Crystal  Space group  Method  Result
Rh2SnAs  P-6m2  ML-r²SCAN  interband ε2 (0.75 eV) 17.5
GePt2Bi2  R-3m  ML-r²SCAN  sunlight absorbed by an opaque piece 31.2 %
Cs1 F6 V1  R-3m, rhombohedral  ML-r²SCAN  Young's modulus 14.3 GPa
Pa1 Pu2 Te6 Y3  C2/m, monoclinic  ML-r2SCAN+rVV10  states at the Fermi level 0.680 per eV per atom